A fitted model's guesses for possibly hypothetical materials

With ML-r²SCAN+rVV10 with HSE06 band edges, we obtain for Co(0001)/BaWO₄(101) (scheelite type) a barrier height Φ_Bn of 2.5 eV.

Calculations on Al(111)/LiF(001) (rock salt type) with ML-r²SCAN+rVV10 with HSE06 band edges yield a barrier height Φ_Bn of 5.1 eV.

Calculations on Al₃Sc(111)/HfO₂(210) (polar orthorhombic hafnia structure) with ML-r²SCAN+rVV10 with HSE06 band edges yield a barrier height Φ_Bn of 2.0 eV.

With ML-r²SCAN+rVV10 with HSE06 band edges, we obtain for Ni(111)/Na₂O(111) (antifluorite type) a barrier height Φ_Bn of 2.5 eV.

Calculations on Ir(111)/In₂O₃(112̄0) (corundum structure) with ML-r²SCAN+rVV10 with HSE06 band edges yield a barrier height Φ_Bn of -0.1 eV.

With ML-r²SCAN+rVV10 with HSE06 band edges, we obtain for Rh(111) on BiOCl(001) (matlockite structure) a barrier height Φ_Bn of 0.1 eV.

Calculations on Os(0001)/LiF(110) (rock salt type) with ML-r²SCAN+rVV10 with HSE06 band edges yield a barrier height Φ_Bn of 6.3 eV.

Calculations on Ti(0001) on BaWO4(101) (scheelite structure) with ML-r²SCAN+rVV10 with HSE06 band edges yield a barrier height Φ_Bn of 1.1 eV.

Calculations on TiN(001) on SnO2-ended BaSnO3(001) (cubic perovskite structure) with ML-r²SCAN+rVV10 with HSE06 band edges yield a barrier height Φ_Bn of -0.7 eV.

With ML-r²SCAN+rVV10 with HSE06 band edges, we obtain for Pd(111) on CaO(110) (rock salt structure) a barrier height Φ_Bn of 2.8 eV.

Calculations on Fe(110)/Zr-terminated SrZrO₃(101) (orthorhombic perovskite type) with ML-r²SCAN+rVV10 with HSE06 band edges yield a barrier height Φ_Bn of 1.8 eV.

With ML-r²SCAN+rVV10 with HSE06 band edges, we obtain for Nb(110)/Y₂Si₂O₇(110) (thortveitite type) a barrier height Φ_Bn of 1.8 eV.